## SrAc2H8 in Immm
ML-HSE results
predicted band-gap energy: 2.49 eV

## Ta0.47Si0.27Y0.17Ti0.09O1.284N0.577 glass
an ML model of a learned potential results
mass density: 5.86 g/cm^3

## 34.5Al2O3-25B2O3-27.6SrO-12.9Ta2O5 glass (mol%)
ML-r2SCAN with HSE06's shift results
remark: a learned potential made the glass; this method failed a lab check
predicted Tauc gap: 5.45 eV

## Ta2Nb2Rh in I4/mmm
ML-r²SCAN results
Drude plasma energy ħΩ_p: 4.94 eV

## Lu3Si5 on H-terminated diamond(001)
ML-r2SCAN with HSE06 band edges results
remark: this method failed a lab check
ΦBn: 4.52 eV

## amorphous Hf0.9B0.1O1.95/4H-SiC gate stack
ML-r2SCAN with hybrid band edges results
remark: a learned potential made the glass; this method failed a lab check
conduction band offset (Hf0.9B0.1O1.95 minus 4H-SiC): 1.00 eV

## Ce3Y4Si6Ni4Rh3 in Cmcm
ML-r²SCAN results
intrinsic resistivity at 300 K: 111 uOhm cm

## BaNi2O4 in P2/c, 300 K
ML-r2SCAN+U results
isotopically pure lattice thermal conductivity: 5.5 W/mK

## crystalline NbW on amorphous ZrO2, with 7 O/nm² at the interface
ML-r²SCAN results
remark: a learned potential made the glass
unrelaxed interfacial separation energy per unit area: 3.08 J/m^2

## Pt5Ga3 in contact with 3C-SiC(100)
ML-r²SCAN results
specific interface energy γi: 0.47 J/m^2

## La74N26 glass (mass density 2.577 g cm⁻³)
ML-r²SCAN results
remark: a learned potential made the glass
static relative permittivity εr: 18.7

## LiMn(SCI)3·3H2O in P-3
ML-HSE results
high-frequency dielectric constant: 3.40

## tetragonal Sr2TiO4(001)/tetragonal AgGaSe2(110) heterojunction
ML-r2SCAN+rVV10 with HSE06 band edges results
band offset VBM(Sr2TiO4) − VBM(AgGaSe2): -1.65 eV

## CdInSbTe in Pmc21
ML-r²SCAN results
bulk elastic modulus: 40.5 GPa

## TiS2/1L phosphorene contact
ML-r2SCAN+rVV10 results
unrelaxed separation energy per unit area: 0.31 J/m^2

## Sc4Se5 in I4/m
ML-HSE results
predicted band-gap energy: 0.00 eV

## NdCu9Sn4 in I4/mmm
ML-r²SCAN results
bulk elastic modulus: 112 GPa

## B0.54Na0.46O0.52N0.347 glass
ML-r2SCAN with HSE06's shift results
remark: a learned potential made the glass; this method failed a lab check
predicted Tauc gap: 4.75 eV

## TiN(001) on HfGeO4(001)
ML-r2SCAN+rVV10 with HSE06 band edges results
ΦBn: 1.32 eV

## Sc2BeC2 in I4/mmm
ML-r2SCAN+rVV10 results
bulk elastic modulus: 137 GPa

## La4CN2 in Cmcm
ML-r²SCAN results
G: 40.1 GPa

## Ru(0001) on W2C(101) (ζ-Fe2N structure)
ML-r2SCAN+rVV10 results
remark: this method failed a lab check
interface separation energy: 4.73 J/m^2

## aluminium tantalate in I41md, Ta_i
ML-HSE results
remark: further charges may be stable
charge-state transition level (0/+1) referenced to the VBM: 3.84 eV

## NiAu2As2 in P-3m1, (10-12) face
ML-r2SCAN+rVV10 results
work function Φ: 4.97 eV